A fitted model's guesses (not simulated directly):

When O11 Si4 Sr4 (space group #176) is calculated with ML-r²SCAN, the estimated bandgap energy is 3.36 eV.
When the Tl impurity in Pd at T = 550 K is calculated with ML-r²SCAN, the ΔG_seg (bulk → GB) is -0.28 eV.
When Al1 Nb1 Rh1 Zn1 (space group #119) is calculated with ML-r²SCAN, the shear modulus of elasticity is 52 GPa.
We ran ML-r²SCAN on Ba1 Ca5 S6 (space group #12) and found that its incompressibility is 57 GPa.
We ran ML-r²SCAN on Ni5 Sr1 (space group #67) (remark: without LO-TO splitting) and found that its maximum zone-center phonon frequency (no LO-TO splitting) is 309 cm^-1.
When the junction between BaxSr1−xTiO3 (x = 0.5) and SrSnO3 (substrate: LaGa0.25In0.75O3(001)) is calculated with an ML model of a dielectric-dependent hybrid+SOC (remark: this method failed a lab check), the valence band offset of Ba0.5Sr0.5TiO3 with respect to SrSnO3 is 0.98 eV.
We ran ML-r2SCAN+rVV10 on Al5 Li1 Te8 (space group #5) and found that its shear modulus of elasticity is 18.0 GPa.
We ran ML-r2SCAN+rVV10 on the (213) surface of PuSe2 (space group I4/mcm) and found that its E_vac − E_F is 5.08 eV.
We ran ML-r²SCAN on Ti0.66Si0.23Y0.11O1.945 glass (remark: a learned potential made the glass) and found that its estimated electronic band gap taking tail states into account is 2.98 eV.
When the (100) surface of Sr2RhAs (space group P21/m) is calculated with ML-r2SCAN+rVV10, the surface energy σ is 0.65 J/m2.
When Au3 Ge3 Mn2 Ni4 Te3(210) surface (space group #198) is calculated with ML-r²SCAN, the surface energy σ is 0.72 J/m2.
When Fm-3m BaF2(110) on Pnma LaYO3(100) is calculated with ML-r2SCAN+rVV10 (remark: this method failed a lab check), the W_sep is 0.88 J/m2.
We ran ML-r2SCAN with HSE06 band edges on the Co_{Zn} defect in Ca1 O8 Zn7 (space group #156) (remark: further charges may be stable) and found that its (1+/0) level relative to the valence band maximum is 1.40 eV.
When a cubic LaCd(110)/orthorhombic LaRhO3(001) Schottky contact, fit 3 is calculated with ML-r2SCAN+rVV10 with HSE06 band edges (remark: this method failed a lab check), the n-type Schottky barrier is 0.78 eV.
When La2Pt2O5 (space group P42/m) is calculated with ML-HSE, the ε_∞ is 5.73.
When La11 O26 V4 (space group #1) is calculated with ML-r2SCAN+U, the shear modulus of elasticity is 41.5 GPa.
When Pm-3m TbMg(100) on Pm-3m BaSnO3(100) is calculated with ML-r2SCAN+rVV10 (remark: this method failed a lab check), the W_sep is 4.51 J/m2.
We ran ML-r2SCAN+rVV10 on Bi and Th on each other's sites in Th2BiTe (space group P4/mmm) (charge: 0) and found that its formation energy of a close antisite pair is 3.94 eV.
We ran ML-r²SCAN on LaCo2Tl5 (space group Immm) and found that its formation enthalpy is 0.03 eV per atom.
When the InGaAs2(001)/PdZn interface is calculated with ML-r2SCAN with HSE06 band edges (remark: this method failed a lab check), the n-type Schottky barrier is -0.03 eV.
We ran ML-r²SCAN on TiV on amorphous HfO2 (remark: a learned potential made the glass; this method failed a lab check) and found that its effective work function of the metal on the dielectric is 3.62 eV.
We ran ML-r2SCAN+rVV10 on B0.64Nb0.18Si0.18O1.77 glass (remark: a learned potential made the glass) and found that its formation energy is -2.65 eV per atom.
We ran ML-r2SCAN+rVV10 on Al0.39Mg0.25Si0.18Hf0.18O1.555 glass (remark: a learned potential made the glass) and found that its elastic modulus is 126 GPa.
We ran ML-r2SCAN+rVV10 with HSE06 band edges on a hexagonal Co(10-10)/orthorhombic RuAl2(001) Schottky contact (remark: this method failed a lab check) and found that its n-type Schottky barrier is 0.79 eV.